Task: estimate the ML-r2SCAN result for PtNi [Pm-3m, No. 221].
Answer: ħω_p 7.17 eV

Task: estimate the ML-r²SCAN with HSE06 band edges result for Cd on Hg's site in Hg2P2O7·2H2O [P-1] (remark: further charges may be stable).
Answer: (+/0) donor level above the valence band 0.64 eV

Q: What does ML-r²SCAN+rVV10 give for the TmHfB(01-12) surface [R-3, No. 148]?
A: The vacuum work function is 3.33 eV.

Task: estimate the ML-r²SCAN+U result for the Ni₁₅SbSi₈O₃₂(11-1) surface [P-1, No. 2].
Answer: VBM depth below vacuum 4.83 eV

Q: What does ML-r2SCAN give for the HfC–GaAs(110) interface?
A: The interfacial energy σ is 0.73 J/m^2.

Q: What does ML-r2SCAN give for AuCrY₂C [P4/mmm, No. 123]?
A: The formation enthalpy is -0.54 eV atom⁻¹.

Task: estimate the ML-r2SCAN result for the (010) surface of KLaF4 [Pbcn].
Answer: VBM depth below vacuum 7.57 eV

Q: What does ML-r²SCAN+rVV10 give for a film of Ag(001) on ReB₂(10−10) (rhenium diboride structure) (remark: this method failed a lab check)?
A: The work of separation is 2.72 J/m^2.

Q: What does ML-r²SCAN+rVV10 give for the ZnGeSe₃ bilayer (remark: this method failed a lab check)?
A: The work of separation is 0.275 J/m^2.

Q: What does ML-r²SCAN+rVV10 give for bilayer CrBr3 (remark: this method failed a lab check)?
A: The work of separation is 0.202 J/m^2.

Task: estimate the ML-r2SCAN result for the Zr₂Ge(121) surface [Pnma, No. 62].
Answer: vacuum work function 3.89 eV

Task: estimate the ML-r²SCAN+rVV10 with HSE06 band edges result for LiO(10-10) (P6₃/mmc) deposited on SiO₂(10-11) (P3₂21), fit 2.
Answer: hole barrier from the film into the substrate 3.23 eV